# Surrogate-model predictions

AgPa$_3$O$_8$ (P$\bar{3}$m1, trigonal), (0001) surface plane, from the bulk band edges / ML-HSE06 hybrid DFT / ionization potential 6.30 eV